Task: estimate the ML-r²SCAN+U result for Cs3Fe16Co3O24 in Pmn21.
Answer: ΔH_f -1.57 eV atom⁻¹

Q: What does ML-r²SCAN+rVV10 with HSE06 band edges give for Immm V3B4(001) on P63/mmc Na3As(10-10), fit 2 (remark: this method failed a lab check)?
A: The Schottky barrier height for electrons is -0.52 eV.

Task: estimate the ML-r2SCAN result for ordered Hf0.75Zr0.25Sn2Ge2 in P4/nmm.
Answer: ω_p 4.13 eV

Q: What does ML-r²SCAN+rVV10 with HSE06 band edges give for La2O3(0001) (P-3m1)/RuSe2(100) (Pa-3)?
A: The barrier height for holes going from La2O3 to RuSe2 is -1.08 eV.